ML-r²SCAN predicts that GaMgNd (space group P6̄2m) has a shear modulus of 44.0 GPa. ML-r²SCAN gives Y2Cu3Zn4 (space group Fmmm) a shear modulus of 41.4 GPa. ML-r²SCAN gives Cu₆Fe₄Pt₆Sc₁₁ (space group P3̄) a shear modulus of 39.4 GPa. ML-r²SCAN+U+rVV10 predicts that AgF₁₅TiV₂ (space group P2₁) has a shear modulus of 9.6 GPa. ML-r²SCAN predicts that NaNb15N16 (space group Fmm2) has a shear modulus of 199 GPa. ML-r²SCAN predicts that Ta₂WZr (space group P4/mmm) has a shear modulus of 62 GPa. ML-r²SCAN+rVV10 gives H₃NaO₄Si (space group P6₃) a shear modulus of 29.5 GPa. ML-r²SCAN predicts that CLa₂N₂S₂ (space group P3̄m1) has a shear modulus of 16.1 GPa.